Formula & Symmetry & Case & Theory & Remark & E$_{f}$(q = +2, E$_{F}$ = E$_{VBM}$) [eV] \\
\hline
rock-salt RaS & - & point defect P$_{S}$, at the chemical potential limit most favorable to the defect & ML-r²SCAN+rVV10 with HSE06 band edges & further charges may be stable & -0.26 \\
LiAuF$_{4}$ & No. 15 & point defect Mn$_{Li}$, at the chemical potential limit most favorable to the defect & ML-r²SCAN with HSE06 band edges & further charges may be stable & -1.59 \\